melt-quenched amorphous Co$_{54}$B$_{33}$N$_{13}$; ML-r²SCAN (remark: a learned potential made the glass); energy of formation: 0.01 eV per atom
GaAs–CdS$_{0.625}$Se$_{0.375}$ heterointerface, coherently strained to (001)-oriented GaSb; ML-HSE06 + spin-orbit coupling (remark: this method failed a lab check); ΔE$_v$ (GaAs relative to CdS$_{0.625}$Se$_{0.375}$): 1.25 eV
(041)-oriented La$_3$ThO$_6$I surface (space group Cmcm), from the bulk band edges; ML-r²SCAN; IP: 5.19 eV
Rb$_3$BeH$_5$ (space group I4/mcm); ML-HSE06; estimated energy gap: 4.48 eV
HfMo2 on SiGe(110); ML-r²SCAN; energy per unit interface area: 0.30 J/m²
ZnBeTiRb2S5 (space group Immm, #71); ML-HSEsol; static dielectric constant κ: 15.6
Cd2ZnBeS4 (space group Pc), (11-2) surface; ML-r²SCAN+rVV10; IP: 6.42 eV
(110)-oriented ordered Hg$_{0.5}$Zn$_{0.5}$SnP$_2$ surface (space group I$\bar{4}$); ML-r²SCAN; IP: 5.38 eV
melt-quenched amorphous As$_9$Se$_{67}$S$_{24}$; an ML model of a learned potential; mass density ρ$_m$: 3.61 g/cm^3
β-Al0.25Ga1.75O3/β-Ga2O3 on β-Al0.75In0.5Ga0.75O3(001); an ML model of a dielectric-dependent hybrid + spin-orbit coupling (remark: this method failed a lab check); ΔE$_c$ (β-Ga$_2$O$_3$ relative to β-Al$_{0.25}$Ga$_{1.75}$O$_3$): -0.18 eV
YMoGa (space group Pnma), neutral yttrium vacancy (V$_{\mathrm{Y}}$), Y-rich growth conditions; ML-r²SCAN; E$_{form}$: 3.38 eV
A15 Nb$_3$Te(100) on top of tetragonal PtS(101); ML-r²SCAN+rVV10 (remark: this method failed a lab check); work of separation: 3.04 J/m²
Co$_2$MoAl (space group Fm$\bar{3}$m); ML-r²SCAN; estimated energy gap: 0.00 eV
TaRuAs (space group F-43m), C on As's site; ML-HSE06 (remark: further charges may be stable); E(0/-) - E$_{VBM}$: 0.45 eV
(104)-oriented YPd$_5$P surface (space group P4/mmm); ML-r²SCAN; WF: 4.41 eV
SbHf$_3$O$_3$N$_3$ (space group Pnma); ML-HSE06; estimated energy gap: 2.53 eV
Sr$_2$CoSbO$_6$ (space group I4/mmm); ML-r²SCAN+U (remark: without LO-TO splitting); highest phonon wavenumber at q = 0 (without LO–TO splitting): 776 cm-1
Hf$_3$Pd$_3$Sb$_4$ (space group Cm); ML-r²SCAN, quasi-harmonic to first order; mean linear thermal expansion coefficient at 300 K from r2SCAN: 10.4 ×10⁻⁶ K⁻¹
TaB(111)–RuAl(110) interface; ML-r²SCAN+rVV10 (remark: this method failed a lab check); work of separation: 4.63 J/m²
CaGaO(BO$_3$) (space group Ccc2), silicon-on-gallium substitution (Si$_{\mathrm{Ga}}$), optimal growth conditions for forming the defect; ML-r²SCAN with HSE06 band edges (remark: further charges may be stable); midgap formation energy: -0.51 eV
Rb$_3$Au$_3$Cl$_8$ (space group C2/c); ML-r²SCAN+rVV10; average electron effective mass: 0.58 mₑ
melt-quenched amorphous Hf$_{0.61}$Ta$_{0.39}$O$_{1.569}$N$_{0.417}$; ML-r²SCAN with HSE06's shift (remark: a learned potential made the glass; this method failed a lab check); estimated Tauc gap: 3.72 eV
BaIn$_2$GeSb$_2$Au$_7$ (space group P4/mmm); ML-r²SCAN; ΔH$_f$: -0.25 eV per atom
(11$\bar{2}$0)-oriented ordered ZnTe$_{0.5}$S$_{0.5}$ surface (space group R3m); ML-r²SCAN+rVV10; IP: 5.44 eV